A machine-learned model estimated all of the following values to approximate the stated functional; they are not calculations or measurements. Some random noise has been added.

For Cl on the O site next to H on the O site in anatase titanium dioxide (I41/amd), the E_b (energy cost of separating the pair) for neutral pair from neutral constituents at the estimated DFT-HSE06 level of theory is about 1.9 eV.
The value we adopt for the estimated DFT-HSE06 binding energy of the complex (positive means attraction) for neutral pair from neutral constituents of tungsten at the germanium position complexed with carbon at the germanium position in zinc-blende SiGe (ordered alloy structure) is 0.20 eV.
What does estimated DFT-HSE06 give for the complex binding energy (isolated defects minus complex) for neutral pair from neutral constituents of a pair made of a Sc interstitial and a Cr interstitial in BN (No. 216)? 3.86 eV.
Our estimated DFT-HSE06 estimate of the E_b (energy released on pairing) for neutral pair from neutral constituents for silicon replacing zirconium adjacent to a vacant hafnium site in ordered Hf₀.₅Zr₀.₅O₂ (Pc, an ordered alloy) is -0.1 eV.
For reference, the estimated DFT-HSE06 pair binding energy for neutral pair from neutral constituents (isolated defects minus complex) for an O–Na defect pair (O_i–Na_i) in α-germanium is 0.6 eV.
With exchange and correlation described by estimated DFT-HSE06, the complex binding energy (isolated defects minus complex) for neutral pair from neutral constituents for the zirconium-nickel pair (Zr_Si–Ni_i) in 4H-SiC is about 0.95 eV.
For the defect in diamond-cubic Ge (Fd-3m, #227) made by adding one Fe atom in an interstitial position to the dopant-decorated vacancy Al2V, the estimated DFT-HSE06 sequential binding energy (energy with which the preformed neutral cluster holds one further neutral interstitial) is 2.3 eV.
Method: estimated DFT-HSE06; property: binding energy of the added interstitial; structure: the Mo interstitial attached to the vacancy-dopant cluster S2V in diamond-cubic Ge (remark: all defects neutral); value: 2.18 eV.
Modelling the La_Cd–V_Cd complex in zinc blende CdTe (F4̄3m) with estimated DFT-HSE06, one finds that the Eb (neutral defects, > 0 is attractive) is 1.5 eV.
If estimated DFT-r2SCAN is used for one P atom in place of a host Si atom at the Er/Si(111) interface (remark: an idealized interface), the resulting dopant segregation energy (positive if the dopant prefers the semiconductor interior to every interface site) is about -0.95 eV.
Note on C on O's site next to interstitial Zn in hexagonal La2O3 (P-3m1): complex binding energy (energy cost of separating the pair) for neutral defects with estimated DFT-HSE06 is 4.6 eV.
The estimated DFT-r2SCAN data give the best-site segregation energy for Ni at an interstitial site at the ScNi₂Ga/Si(001) interface (remark: an idealized interface) as -1.2 eV.
The estimated DFT-r2SCAN functional places the interfacial segregation energy for an extra Ni atom between lattice sites where Pt₂Si meets SiGe(110) (remark: an idealized interface) at about -1.7 eV.
